Estimates, from a fitted model

Columns: ML-estimated band gap [eV]; ML-estimated thermal conductivity [W/(m K)]; ML-estimated atomic volume [Å³/atom]; ML-estimated hardness H [GPa]
Cs2Sr3(P2O7)2, 6.60, 1.24, 16.60, 3.39
Y4Al1.7Sc0.3O9, 6.14, 4.48, 13.34, 9.5
Sr1.86Ca0.14NiWO6, 3.16, 2.79, 12.23, 8.1
cubic Ba0.8TaPb0.2O2N [Pm-3m, no. 221], 1.98, 2.58, 14.06, 9.6
Mo0.8Sn0.2S2, 1.35, 11.8, 18.74, 5.1
LiCa2Nb3O10, 3.77, 1.60, 12.48, 6.2
Zn0.6Mg0.4Te, 2.69, 3.69, 29.9, 1.23
tetragonal NaTe3Cu4 [P4/mmm, no. 123], 0.63, 4.76, 21.7, 1.08